Machine-learning estimates, not calculations

| Compound | Theory | Remark | Work of separation [J/m²] |
|---|---|---|---|
| CaGeN$_{2}$(110) with a Ho(10$\bar{1}$0) overlayer | ML-predicted r²SCAN+rVV10 | this method failed a lab check: work of separation | 2.7 |
| Imm2 Cu2SnTe3(010) on Pca21 ZrO2(110) | ML-predicted r²SCAN+rVV10 | this method failed a lab check: work of separation | 0.5 |
| I4/mmm TiGa3(112) on Pnma YScO3(100) | ML-predicted r²SCAN+rVV10 | this method failed a lab check: work of separation | 1.49 |
| C2221 Y3TaO7(110) on P-3m1 Hf2N2S(0001) | ML-predicted r²SCAN+rVV10 | - | 2.53 |
| Pnnm Zr2Se(100) on Pm-3m LaZn(110) | ML-predicted r²SCAN+rVV10 | - | 1.65 |
| W(110) bonded to MgB-ended MgB$_{2}$(10$\bar{1}$4) | ML-predicted r²SCAN+rVV10 | this method has passed no lab check, and failed one on pairs that react | 3.38 |
| Zn(0001) bonded to Sn-ended Zr$_{2}$SnC(0001) | ML-predicted r²SCAN+rVV10 | this method has passed no lab check, and failed one on pairs that react | 1.39 |
| HgF$_{2}$(110) with a NbSi$_{2}$(10$\bar{1}$0) overlayer | ML-predicted r²SCAN+rVV10 | this method failed a lab check: work of separation | 3.45 |
| Cmcm LaRh(001) on Pnma P2O5(100) | ML-predicted r²SCAN+rVV10 | this method failed a lab check: work of separation | 0.68 |
| Th$_{3}$Sb$_{4}$(110) with a SnO$_{2}$(100) overlayer | ML-predicted r²SCAN+rVV10 | - | 2.86 |
| Hf(0001) bonded to TaSi$_{2}$(0001) | ML-predicted r²SCAN+rVV10 | this method has passed no lab check, and failed one on pairs that react | 4.51 |
| RbTmO$_{2}$(10$\bar{1}$4) with a SrIn$_{2}$O$_{4}$(100) overlayer | ML-predicted r²SCAN+rVV10 | - | 1.33 |
| NiAs(10$\bar{1}$1) with a Ta$_{4}$N$_{5}$(100) overlayer | ML-predicted r²SCAN+rVV10 | - | 2.33 |
| Cr(110) on Y2SiO5(−111) (X2 oxyorthosilicate structure) | ML-predicted r²SCAN+rVV10 | this method failed a lab check: a work of adhesion's change between two substrates | 1.64 |
| SrSn(001) with a BaPd(010) overlayer | ML-predicted r²SCAN+rVV10 | - | 0.87 |
| MgO(100) with a K$_{3}$As(10$\bar{1}$1) overlayer | ML-predicted r²SCAN+rVV10 | - | 0.26 |
| P-1 Nb2Se9(010) on Fdd2 Ba3P4(010) | ML-predicted r²SCAN+rVV10 | - | 0.88 |
| MgF$_{2}$(100) with an AgInTe$_{2}$(110) overlayer | ML-predicted r²SCAN+rVV10 | - | 0.33 |
| LaSb(100) with a Nd(0001) overlayer | ML-predicted r²SCAN+rVV10 | - | 1.51 |
| Re(10$\bar{1}$0) with a W$_{2}$C(101) overlayer | ML-predicted r²SCAN+rVV10 | - | 5.08 |
| La(001) on TiC(110) (rock salt structure) | ML-predicted r²SCAN+rVV10 | this method has passed no lab check, and failed one on pairs that react | 3.29 |
| TaB(001) with a Nb$_{3}$S$_{4}$(11$\bar{2}$0) overlayer | ML-predicted r²SCAN+rVV10 | - | 2.83 |
| cubic CuI(110) with a MgCl$_{2}$(0001) overlayer | ML-predicted r²SCAN+rVV10 | - | 0.15 |
| TmMg(100) with a Th(100) overlayer | ML-predicted r²SCAN+rVV10 | - | 2.11 |
| Pnnm NiSb2(101) on Im-3m Fe(100) | ML-predicted r²SCAN+rVV10 | - | 2.74 |
| Ho$_{2}$O$_{2}$Se(0001) with a BiOBr(001) overlayer | ML-predicted r²SCAN+rVV10 | - | 0.29 |
| Mg$_{3}$Sb$_{2}$(0001) with a NbGa$_{3}$(101) overlayer | ML-predicted r²SCAN+rVV10 | this method failed a lab check: work of separation | 1.52 |
| Ru(0001) with a LaSe(100) overlayer | ML-predicted r²SCAN+rVV10 | - | 2.32 |
| Pm-3m FeNi3(111) on P42/nmc ZrO2(101) | ML-predicted r²SCAN+rVV10 | this method failed a lab check: work of separation | 1.49 |
| MgRh$_{2}$O$_{4}$(100) with a Ti$_{2}$C(100) overlayer | ML-predicted r²SCAN+rVV10 | this method failed a lab check: work of separation | 6.3 |
| Ti$_{6}$O(10$\bar{1}$0) with a NbB(010) overlayer | ML-predicted r²SCAN+rVV10 | - | 4.39 |
| CuAl$_{2}$(101) with a TaC(100) overlayer | ML-predicted r²SCAN+rVV10 | - | 1.86 |